Calculated results with some random noise added

Compound; Symmetry; Case; Method; Remark; Result
monoclinic ZrO2; -; Ti replacing a Zr atom beside N at an O site; approximate HSE06; -; transition level for +2/-1 relative to the VBM 2.59 eV
alpha-quartz GeO2; P3121; nearest-neighbour pair of the F-on-O substitution and Si occupying one Ge site; approximate HSE06; F_O–Si_Ge(-1) has rearranged away from the named sites; ε(+1/-1) above the valence band maximum 4.6 eV
diamond cubic Si; -; F interstitial paired with one S atom in place of a host Si atom at nearest-neighbour distance; approximate HSE06; -; +1/0 charge-state transition energy above the VBM 1.31 eV
β-Si3N4; -; first-neighbour pair formed by a single B atom replacing Si and Mg substituting for Si; approximate HSE06; -; transition level above valence band (-2/-3) 2.68 eV
ferroelectric orthorhombic HfO2; -; Ti_Hf substitutional defect directly beside Si occupying one Hf site; approximate HSE06; -; (+1/0) level measured from the valence band maximum 0.54 eV
4H-SiC; -; V_C defect next to the Si-on-C substitution; approximate HSE06; Si_C–v_C can rearrange into a lower defect; location of ε(+1/0) above the valence band edge 1.5 eV
wurtzite AlN; P63mc; nearest-neighbor pair of interstitial N and a Hf atom occupying an Al site; approximate HSE06; -; transition level above valence band (+2/+1) 0.44 eV
Hf0.5Zr0.5O2 in hafnia's polar orthorhombic form, with Hf and Zr in alternate (001) planes; -; scandium substituting for hafnium paired with substitutional silicon on the hafnium sublattice; approximate HSE06; "some electrons of Sc_Hf–Si_Hf(-2) may be the host's own; some electrons of Sc_Hf–Si_Hf(-3) may be the host's own"; (-2/-3) level measured from the valence band maximum 5.79 eV
wurtzite GaN; -; complex of B at a site normally held by Ga and the N interstitial at nearest-neighbour separation; approximate HSE06; -; position of the +3/+2 level above the VBM 0.99 eV
bulk 2H-MoS2; -; nearest-neighbor pair of O in place of one S atom and F substituting for S; approximate HSE06; -; ε(0/-1) − E_V 1.42 eV
hafnon, HfSiO4; -; nearest-neighbor pair of substitutional Si on the Hf sublattice and a P atom occupying a Si site; approximate HSE06; "P_Si–Si_Hf(-4) may not be converged; P_Si–Si_Hf(-5) can rearrange into a lower defect; P_Si–Si_Hf(-5) may not be converged; the host may rearrange around P_Si–Si_Hf(-4)"; -4/-5 ionization level above the VBM 6.01 eV